ML-r²SCAN+rVV10 gives the palladium(111)/pentatungsten trisilicide (101) (W5Si3 structure) interface (remark: this method failed a lab check) a work of separation of 4.5 J/m^2. ML-r²SCANh predicts that NaLi5Fe2SBr8 (C2/m) has an ion-clamped dielectric constant of 3.5. an ML model of a dielectric-dependent hybrid with spin–orbit coupling predicts that the interface of KTa$_{0.5}$Nb$_{0.5}$O$_3$ with potassium niobate, strained to KTa$_{0.5}$Nb$_{0.5}$O$_3$ (001) (remark: this method failed a lab check) has a conduction-band offset (KNbO$_3$ minus KTa$_{0.5}$Nb$_{0.5}$O$_3$) of -0.3 eV. ML-r2SCAN meta-GGA gives the beryllium/cadmium sulfide (10$\bar{1}$0) metal-semiconductor junction an interfacial energy γ of 1.1 J/m^2. ML-r²SCAN+rVV10 predicts that an YZn(111) (Pm$\bar{3}$m)/gallium selenide (0001) (P6$_3$/mmc) stack (remark: this method failed a lab check) has a work of separation of 1.6 J/m^2. ML-r²SCAN+U predicts that the interchange of one Ca atom and one U atom in CaO$_6$SrU$_2$ (Pnma) (charge: 0) has an energy cost of swapping two nearby atoms of 1.2 eV. ML-r²SCAN+rVV10 with HSE06 band edges gives carbon(110) (Fd$\bar{3}$m) deposited on Ca$_3$BiN(100) (Pm$\bar{3}$m) a valence-band offset (C minus Ca$_3$BiN) of -1.7 eV. ML-r2SCAN meta-GGA gives La6CuAu (I4/mmm) an estimated band gap of 0.0 eV. ML-r²SCAN with HSE06 band edges gives Ti$_{\mathrm{Zn}}$ in F$_4$Li$_2$Zn (C2/m) (remark: further charges may be stable) a transition level ε(0/-1) measured from the VBM of 7.5 eV. ML-r²SCAN with HSE06's shift predicts that melt-quenched amorphous Zr$_{0.97}$Ti$_{0.03}$O$_2$ (remark: a learned potential made the glass; this method failed a lab check) has an estimated E$_{Tauc}$ of 4.9 eV. ML-r²SCAN+rVV10 predicts that a SiGe(110) (F$\bar{4}$3m)/calcium orthostannate (010) (Pbam) stack (remark: this method failed a lab check) has a work of separation of 2.3 J/m^2. ML-r2SCAN meta-GGA predicts that TaNi9Al2 (P4/mmm) has a G of 108 GPa. ML-r²SCAN+rVV10 on a learned potential's paths gives migration of the Zn vacancy in Br$_2$O$_3$Zn$_2$Zr (Amm2) (ion charge: 2, path: the easiest) a diffusion energy barrier of 0.7 eV. ML-r2SCAN meta-GGA predicts that a film of largely disordered CaW on a-HfO$_2$ (remark: a learned potential made the glass; this method failed a lab check) has an effective work function of 3.3 eV. an ML model of a dielectric-dependent hybrid with spin–orbit coupling predicts that AgNb0.75Sb0.25O3/AgTa0.5Nb0.5O3 on Ca0.5Pb0.5Zr0.5Ge0.5O3(001) (remark: this method failed a lab check) has a conduction-band offset (AgTa$_{0.5}$Nb$_{0.5}$O$_3$ minus AgNb$_{0.75}$Sb$_{0.25}$O$_3$) of 0.3 eV. ML-HSE06 hybrid DFT predicts that H$_4$Pu$_2$Se (R$\bar{3}$m) has an ion-clamped dielectric constant of 7.1. ML-r2SCAN meta-GGA gives Bi$_2$CaRu (P4/nmm) an estimated band gap of 0.0 eV. ML-r2SCAN meta-GGA predicts that lead in palladium at 800 K has a GB segregation free energy of -0.3 eV. ML-r²SCAN+U predicts that O$_6$RuTi$_2$ (P2$_1$/c) (T/K = 300) has a lattice thermal conductivity κ$_l$ in the absence of isotopic disorder of 8 W/(m K). ML-r²SCAN+rVV10 with HSE06 band edges predicts that La$_4$Ti$_3$O$_{12}$(0001) (R$\bar{3}$) deposited on copper gallium diselenide (110) (I$\bar{4}$2d), lattice match 2 has a valence-band offset (La$_4$Ti$_3$O$_{12}$ minus CuGaSe$_2$) of -2.7 eV. ML-r²SCAN with hybrid band edges predicts that the a-Ta$_{0.6}$Pr$_{0.4}$O$_{2.1}$/silicon heterojunction (remark: a learned potential made the glass; this method failed a lab check; 4f levels left out) has a conduction band offset (CBO, Ta$_{0.6}$Pr$_{0.4}$O$_{2.1}$ minus Si) of 1.2 eV. ML-HSE06 hybrid DFT gives O$_8$Pt$_3$Ti (R$\bar{3}$m) an ion-clamped dielectric constant of 6.0. ML-r²SCAN+rVV10 predicts that Be$_3$F$_8$ (P2$_1$/c) has an effective mass of holes of 20 m0. ML-r2SCAN meta-GGA gives Al$_{30}$Mg$_6$P$_8$Si$_{12}$Sr$_9$ (Pm) a G of 47 GPa.